Estimates, from a fitted model

Columns: ML-estimated elastic modulus [GPa]; ML-estimated thermal conductivity [W/(m K)]
Pd2Pt12Si7 176 36.3
Ta0.61Fe0.39 266 9.9
Er4SiC4 183 9.9
Na6H6Se6N2O23 35.0 1.08
Cl2O5 18.0 2.20
Zn2Pt4SeS5 105 4.19
Lu2HfMgP2O11 176 2.30
Mn3C2 309 13.4
Sb0.792P0.008Co6.32W0.88 223 8.9
Yb0.9La0.1 25.9 1.23
Fe4F 135 19.1
HfNb2O7 191 2.09
Ce3Fe2B2N3 203 4.91
Rb0.43Na0.57NbO3 142 2.20
V0.39Mo0.61C 463 26.5
Gd(HSe)3 35.7 1.50
TeZn2NiO6 176 3.90
Ti0.9Nb0.1C 469 35.3
Zn0.9Mg0.1TiNi2Sb2 134 3.29
Nb0.3Gd0.7B2 346 30.5
orthorhombic FeLa3 (#62) 34.7 1.32
Ti0.66Nb0.34C 496 35.1
Ti0.36Ta0.43V0.1575Mn0.0525C 480 16.7
Sc2CdSi2 163 17.8
Hf0.82Zr0.18B2 538 103
Co2O3 295 17.2
TeP2H4C6 14.5 2.92
CrCoSb 156 6.3
FePt0.6Ni0.4 209 67
Mn2.89Ni0.11In 121 4.46
hexagonal V2SnIr (#194) 188 7.4
Ca8N 25.4 31.2